Estimates, from a fitted model

The ML-estimated lattice constant c of rhombohedral NiScO2 (R-3m) is on the order of 0.914 nm.

The ML-estimated c-axis lattice constant of rhombohedral Ce0.19Ho0.81 (space group R-3m) is roughly 6.19 Å.